Please note that all values here are machine-learned estimates of the indicated method's results, not actual calculations or measurements. Some random noise has been added.

Our ML-estimated HSE06 estimate of the binding energy (separated minus paired, all defects neutral) for Bi substituting for Se next to a single Bi atom replacing Se in ZnSe is 1.1 eV.
The trap binding energy (last interstitial only, all species neutral, positive if trapped) for a single Mo interstitial added to a single CV defect in Ge, according to ML-estimated HSE06, is about 4.9 eV.
For Ge with O on a host lattice site sitting right next to a single O interstitial (remark: all defects neutral), the binding energy at the ML-estimated HSE06 level of theory is 1.4 eV.
System: Be substituting for Ga next to substitutional Se on the As site in InGaAs2; functional: ML-estimated HSE06; neutral-state binding energy: 0.87 eV.
Checked the ML-estimated HSE06 interstitial binding energy (relative to the existing neutral cluster and a distant neutral interstitial, positive if bound) for Ni at an interstitial site bound to the C2V cluster in silicon and got 3.0 eV.
Next is vanadium at an interstitial site directly beside the Zn interstitial in SiGe, ordered as zinc blende (the real alloy is random), where ML-estimated HSE06 puts the binding energy (cost of moving the two defects far apart, all species neutral) at 0.8 eV.
In ML-estimated HSE06, the binding energy (cost of moving the two defects far apart, all species neutral) associated with an extra Mn atom between lattice sites adjacent to the Ni interstitial in SiGe, ordered as zinc blende (the real alloy is random) is about 1.10 eV.
For a single B interstitial trapped at the Zr monovacancy in ZrO2 (P21/c), we find the ML-estimated HSE06 defect-pair binding energy (all species neutral, positive for attraction) to be 9.3 eV.
If you need the relaxed separation energy per unit area for the Be(0001)/aluminium diboride-type YB2(10-11) stack with an amount of Cl equivalent to 1/3 ML between the layers (remark: not checked against measurements), ML-estimated r2SCAN gives 0.0 J/m².
ML-estimated r2SCAN predicts the best-site segregation energy (interface minus semiconductor interior) for the Cu_i defect sitting between the amorphous Ti0.8B0.2O1.63N0.18 film and the SiGe(001) surface (remark: an idealized interface; a learned potential made the glass) to be -0.6 eV.
